Rough figures, taken from calculations and perturbed at random.

Within the approximate r²SCAN approximation, the upper bound on the 3D migration barrier for Ag migration by the interstitial mechanism in GaN (P63mc, wurtzite, charge +1) takes the value about 1.0 eV.
For migration of the tin interstitial in rutile TiO$_2$ (q=+4), the approximate r²SCAN upper bound on the 3D migration barrier is 2.13 eV.
Approximate r²SCAN predicts the upper bound on the 3D migration barrier for migration of the vanadium interstitial in monoclinic ZrO$_2$ (q=+2, unpaired electrons: 3) to be 3.0 eV.
For reference, the approximate r²SCAN upper bound on the 3D migration barrier for migration of the sodium interstitial in GaN (q=+1) is 2.8 eV.
In approximate r²SCAN, the upper bound on the 3D migration barrier associated with migration of the titanium interstitial in rhombohedral YOF (q=+2, unpaired electrons: 2) (remark: 1 of the search's elastic bands or relaxations gave no result, which could hide a lower path; r2SCAN's barrier changed by +0.44 eV from the smaller supercell to the larger, so it may not be converged in the cell's size; In r2SCAN the search met a form with two or more host atoms on other elements' sites, 3.8 eV under the path's top) is about 4.5 eV.
The upper bound on the 3D migration barrier obtained with approximate r²SCAN for migration of the cobalt interstitial in corundum Al$_2$O$_3$ (q=+3) (remark: At the highest saddle the closed shell isn't the lowest electronic state; If the spin changes on the way, to 4 unpaired electrons, the barrier in r2SCAN in the smaller cell could be as low as 4.15 eV; If the spin changes on the way, to 2 unpaired electrons, the barrier in r2SCAN could be as low as 3.87 eV; If the spin changes on the way, to 2 unpaired electrons, the barrier in HSE06 could be as low as 3.60 eV) is 5.6 eV.
We consider migration of the antimony interstitial in GaN (q=+3) (remark: In r2SCAN another form that isn't compact lies up to 0.1 eV below the one that the barrier counts from), for which the approximate r²SCAN upper bound on the 3D migration barrier is 2.5 eV.
As for migration of the palladium interstitial in θ-Al$_2$O$_3$ (q=+2), the upper bound on the 3D migration barrier with approximate r²SCAN comes out at about 2.77 eV.
Turning to the chlorine–vacancy pair moving on the oxygen sublattice in corundum Al$_2$O$_3$ (q=+1) (remark: At the highest saddle the closed shell isn't the lowest electronic state), the approximate r²SCAN upper bound on the 3D migration barrier amounts to about 4.9 eV.
The approximate r²SCAN number for the upper limit of the migration energy within the (0 1 0) plane of In migration by the interstitial mechanism in HfO2 (Pca21, polar orthorhombic, charge +1) is about 1.6 eV.
Using approximate r²SCAN, we find that the upper limit of the migration energy within the (0 0 1) plane for the scandium–vacancy pair moving on the gallium sublattice in β-Ga$_2$O$_3$ (q=-3) (remark: r2SCAN's barrier changed by -0.47 eV from the smaller supercell to the larger, so it may not be converged in the cell's size) is about 2.77 eV.
Going by approximate r²SCAN, the upper limit of the migration energy within the (1 0 0) plane for migration of the lithium interstitial in orthorhombic Si$_2$N$_2$O (q=+1) should be about 1.8 eV.
The approximate r²SCAN number for the upper bound on the 3D migration barrier of migration of the platinum interstitial in 4H-SiC (q=0) is 2.2 eV.
